Calculated results with some random noise added

With approximate hybrid DFT (HSE06), we obtain for the complex formed by calcium substituting for gallium and silicon substituting for gallium in GaN a binding energy of the complex (isolated defects minus complex) for Fermi level in the middle of the gap of 0.6 eV.